Properties predicted by machine learning for real and hypothetical materials:

[ML-r²SCAN+U+rVV10] RbTi10CdSe3Cl27 (C2): effective mass of a hole (m*_h) = 12 m_e
[ML-r2SCAN] Tl2SiSb3As8Pb2O34 (P1): effective mass of a hole (m*_h) = 9 m_e